# Learned estimates of DFT results (not first-principles results)

silicon-arsenic-antimony-tellurium-selenium glass (9 at.% Si, 21 at.% As, 12 at.% Sb, 32 at.% Te and 26 at.% Se)
functional: ML-r2SCAN+D3
remark: a learned potential made the glass
formation energy per atom (ΔEf): -0.05 eV per atom

scandium-arsenic-sulfur glass (22 at.% Sc, 37 at.% As and 41 at.% S)
functional: ML-r2SCAN+D3
remark: a learned potential made the glass
formation energy per atom (ΔEf): -0.73 eV per atom

tantalum-germanium-antimony-selenium glass (4 at.% Ta, 22 at.% Ge, 13 at.% Sb and 61 at.% Se)
functional: ML-r2SCAN+D3
remark: a learned potential made the glass
formation energy per atom (ΔEf): -0.23 eV per atom

silicon-arsenic-antimony-selenium glass (9 at.% Si, 8 at.% As, 23 at.% Sb and 60 at.% Se)
functional: ML-r2SCAN+D3
remark: a learned potential made the glass
formation energy per atom (ΔEf): -0.21 eV per atom